CrTi₂V (F-43m) by ML-DFT-r2SCAN => ΔE_f with SOC 0.09 eV/atom
Cu₁₆Fe₇Ge₈PdSe₃₂ (I-42m) by ML-DFT-r2SCAN => V/N 21.6 Å3/atom